Machine-learning estimates, not calculations

surrogate r2SCAN+rVV10 predicts that Pt (111) deposited on Bi2Ti4O11 (201) (remark: this method failed a lab check: work of separation) has a work of separation per unit area of 1 J/m².